Estimates for ideal, clean interfaces

- YSi₂ (101̄1) (P6/mmm)/VB (010) (Cmcm) stack: ML-predicted r²SCAN+rVV10 work of separation 3.55 J m-2
- Cmcm CaTi2O4(001) on P63/mmc Zr(10-11): ML-predicted r²SCAN+rVV10 work of separation 2.75 J m-2
- I-4 Cu2ZnSnS4(001) on F-43m BeTe(100): ML-predicted r²SCAN+rVV10 work of separation 1.84 J m-2
- Al (110) (Fm3̄m)/In₂Ge₂O₇ (111) (C2/m) stack: ML-predicted r²SCAN+rVV10 (remark: this method failed a lab check: work of separation) work of separation 2.66 J m-2
- CrB (021) (Cmcm)/SrMg₂Bi₂ (0001) (P3̄m1) stack: ML-predicted r²SCAN+rVV10 (remark: this method failed a lab check: work of separation) work of separation 2.02 J m-2
- Be (0001) (P6₃/mmc)/Pt₃Si (111̄) (C2/m) stack: ML-predicted r²SCAN+rVV10 work of separation 3.57 J m-2
- ZnSiO₃ (100) (C2/c)/K₂S (111) (Fm3̄m) stack: ML-predicted r²SCAN+rVV10 work of separation 1.19 J m-2
- V₅Si₃ (100) (I4/mcm)/BaHI (001) (P4/nmm) stack: ML-predicted r²SCAN+rVV10 (remark: this method failed a lab check: work of separation) work of separation 0.97 J m-2
- ThGe (100) (Fm3̄m)/RuAl (100) (Pm3̄m) stack: ML-predicted r²SCAN+rVV10 work of separation 5.32 J m-2
- YH₂ (111) (Fm3̄m)/Li₃Sb (111) (Fm3̄m) stack: ML-predicted r²SCAN+rVV10 (remark: this method failed a lab check: work of separation) work of separation 0.77 J m-2
- LaNi₂ (100) (Fd3̄m)/BiVO₄ (010) (C2/c) stack: ML-predicted r²SCAN+rVV10 (remark: this method failed a lab check: work of separation) work of separation 1.95 J m-2
- CaMg₂Bi₂ (0001) (P3̄m1)/ScN (100) (Fm3̄m) stack: ML-predicted r²SCAN+rVV10 work of separation 0.85 J m-2
- DyH₂ (111) (Fm3̄m)/ScPd₃ (111) (Pm3̄m) stack: ML-predicted r²SCAN+rVV10 work of separation 2.4 J m-2
- P4/mbm Mo3B2(100) on P63/mmc AuSn(10-11): ML-predicted r²SCAN+rVV10 work of separation 3.36 J m-2
- Rb₂HgO₂ (001) (I4/mmm)/RuS₂ (100) (Pa3̄) stack: ML-predicted r²SCAN+rVV10 work of separation 0.31 J m-2
- PtSe₂ (0001) (P3̄m1)/LaOS (111) (Cmce) stack: ML-predicted r²SCAN+rVV10 (remark: this method failed a lab check: work of separation) work of separation 0.5 J m-2
- Ti₂N (110) (P4₂/mnm)/Cu₂CdSnTe₄ (101) (I4̄2m) stack: ML-predicted r²SCAN+rVV10 (remark: this method failed a lab check: work of separation) work of separation 3.26 J m-2
- W (111) (Pm3̄n)/Nb₃Au (100) (Pm3̄n) stack: ML-predicted r²SCAN+rVV10 work of separation 5.59 J m-2
- Pm-3m YZn(100) on F-43m GaP(100): ML-predicted r²SCAN+rVV10 (remark: this method failed a lab check: work of separation) work of separation 3.41 J m-2
- TiTc (110) (Pm3̄m)/TiC (100) (Fm3̄m) stack: ML-predicted r²SCAN+rVV10 work of separation 3.98 J m-2
- W₅Si₃ (100) (I4/mcm)/CrB (111) (Cmcm) stack: ML-predicted r²SCAN+rVV10 work of separation 3.04 J m-2
- ZrTe₂ (0001) (P3̄m1)/Pd₇Se₄ (010) (P2₁2₁2) stack: ML-predicted r²SCAN+rVV10 work of separation 1 J m-2
- K₂S₃ (110) (Cmc2₁)/CuCrO₂ (11̄02) (R3̄m) stack: ML-predicted r²SCAN+rVV10 work of separation 0.66 J m-2
- Pd (111) (Fm3̄m)/ZrGeO₄ (103) (I4₁/a) stack: ML-predicted r²SCAN+rVV10 (remark: this method failed a lab check: work of separation) work of separation 1.44 J m-2